{"formula": "Cs2CrSe3 (11-1)", "sg": "C2/m, no. 12", "xc": "ML-r2SCAN+rVV10", "ionization energy [eV]": 3.73}
{"formula": "ordered Hg0.25Zn0.75SiAs2 (110)", "sg": "P222_1, no. 17", "xc": "ML-r²SCAN", "ionization energy [eV]": 5.26}